Estimated by a model fitted to DFT

At the ML-estimated r2SCAN+rVV10 level, a film of Cu2SnTe3(010) on YCo5(0001) shows an ideal work of separation of 1.8 J/m2.
According to ML-estimated r2SCAN+rVV10, a film of ThIr5(11-21) on Cu(111) has an ideal work of separation of 3.8 J/m2.
According to ML-estimated r2SCAN+rVV10, CuZn(110) on O-ended PdCoO2(0001) (delafossite structure) (remark: this method has passed no lab check, and failed one on pairs that react) has an ideal work of separation of 3 J/m2.
At the ML-estimated r2SCAN+rVV10 level, a film of SmSI(0001) on SrZn2P2(10-11) shows an ideal work of separation of 0.3 J/m2.
According to ML-estimated r2SCAN+rVV10, Pm-3n Nb3Ge(110) on I4/mmm NbGa3(112) has an ideal work of separation of 3.6 J/m2.
According to ML-estimated r2SCAN+rVV10, P63/mmc Ti2AlC(0001) on Fm-3m NdSe(100) has an ideal work of separation of 2.2 J/m2.
According to ML-estimated r2SCAN+rVV10, a film of Fe2B(101) on Ir2Si(001) has an ideal work of separation of 4.1 J/m2.
At the ML-estimated r2SCAN+rVV10 level, R-3c InF3(10-11) on Fm-3m PbSe(100) shows an ideal work of separation of 0.8 J/m2.
At the ML-estimated r2SCAN+rVV10 level, a film of Mg(0001) on InP(111)A (remark: this method failed a lab check: work of separation) shows an ideal work of separation of 1.1 J/m2.
At the ML-estimated r2SCAN+rVV10 level, P6/mmm YCu5(10-10) on Fm-3m Na2O(111) (remark: this method failed a lab check: work of separation) shows an ideal work of separation of 1 J/m2.
According to ML-estimated r2SCAN+rVV10, Sr(001) on a Ga2O3(100) (β-gallia structure) substrate (remark: this method failed a lab check: a work of adhesion's change between two substrates) has an ideal work of separation of 1.1 J/m2.
According to ML-estimated r2SCAN+rVV10, a film of Y3Ge5(001) on Zn(0001) has an ideal work of separation of 1.3 J/m2.
According to ML-estimated r2SCAN+rVV10, a film of Ba2CaWO6(101) on CrCl3(0001) has an ideal work of separation of 0.4 J/m2.
According to ML-estimated r2SCAN+rVV10, Pm-3m TiRe(111) on P-3m1 Ni2In3(01-11) has an ideal work of separation of 3.4 J/m2.
According to ML-estimated r2SCAN+rVV10, Cmcm HfTe5(010) on P63/mcm Hf5Ge3(0001) has an ideal work of separation of 1.8 J/m2.
At the ML-estimated r2SCAN+rVV10 level, K(110) on ZrO2(001) (tetragonal zirconia structure) (remark: this method failed a lab check: a work of adhesion's change between two substrates) shows an ideal work of separation of 0.7 J/m2.